Estimated by a model fitted to DFT

ML-r²SCAN+rVV10 gives LaSe(100) (Fm-3m) grown on Zr(10-11) (P6_3/mmc) a work of separation per unit area of 1.76 J/m2.

ML-r²SCAN+rVV10 predicts that KZnF3(100) (Pm-3m) grown on MgGeAs2(001) (I-42d) has a work of separation per unit area of 1.29 J/m2.

ML-r²SCAN+rVV10 gives Zr5Si3(0001) (P6_3/mcm) grown on YbHg(111) (Pm-3m) a work of separation per unit area of 2.26 J/m2.

ML-r²SCAN+rVV10 predicts that TiAl(110) (P4/mmm) grown on Ag(110) (Fm-3m) has a work of separation per unit area of 2.43 J/m2.

ML-r²SCAN+rVV10 gives CdZnTe2(112) (P-4m2) [zincblende (110)] grown on GeS(001) (Pnma) a work of separation per unit area of 0.24 J/m2.

ML-r²SCAN+rVV10 gives Pm-3m Fe4N(111) on Fm-3m Rh2P(111) a work of separation per unit area of 3.69 J/m2.

ML-r²SCAN+rVV10 gives TaN(11-20) (P-6m2) grown on Al(110) (Fm-3m) a work of separation per unit area of 3.48 J/m2.

ML-r²SCAN+rVV10 gives GaAs(110) (F-43m) grown on CuRhO2(01-12) (R-3m) a work of separation per unit area of 1.19 J/m2.